Source of all values: a machine-learned model estimating the named method's output, not calculations or measurements. Some random noise has been added.

Next is one chlorine atom in an interstitial position held at a vacant site bordered by two Mg in substitutional positions in diamond-cubic germanium, where ML-predicted DFT-HSE06 puts the interstitial detachment energy (cost of moving the added interstitial far from the cluster, all species neutral) at about 3.3 eV.
In the ML-predicted DFT-HSE06 description of Cr on Ge's site next to Mo on Ge's site in diamond-cubic Ge (Fd-3m), the pair binding energy for neutral pair from neutral constituents (> 0 is attractive) is about 2.1 eV.
The ML-predicted DFT-HSE06 value of the incremental binding energy (separate cluster and interstitial minus the combined complex, all neutral) for diamond cubic Si (Fd-3m) containing the Pd_i defect attached to a vacancy decorated with four S on adjacent substitutional sites is 1.0 eV.
ML-predicted DFT-HSE06 binding energy of the added interstitial for an extra sulfur atom between lattice sites trapped by a dopant-vacancy complex of composition Ga4V in diamond-cubic germanium (#227) (remark: all defects neutral): about 5.7 eV.
The ML-predicted DFT-HSE06 value of the binding energy of the complex (neutral defects, energy released on pairing) for In on Si's site next to Zn on Ge's site in zinc-blende SiGe (F-43m, an ordered alloy) is 0.3 eV.
For the E_bind (positive means attraction) for neutral defects for vanadium on Si's site next to interstitial Nb in diamond cubic Si (Fd-3m), the ML-predicted DFT-HSE06 value is 2.0 eV.
The ML-predicted DFT-HSE06 binding energy (positive if they attract) (between neutral defects) for interstitial Al next to interstitial W in diamond cubic Si (Fd-3m) is about 0.8 eV.
ML-predicted DFT-HSE06 puts the interstitial detachment energy (cost of moving the added interstitial far from the cluster, all species neutral) for fluorine at an interstitial site attached to the dopant-decorated vacancy N3V in diamond cubic silicon at 3.5 eV.
For La on Si's site next to interstitial Zn in diamond cubic Si (Fd-3m), the pairing energy (neutral pair from neutral constituents, positive means attraction) at the ML-predicted DFT-HSE06 level of theory is about 2.7 eV.
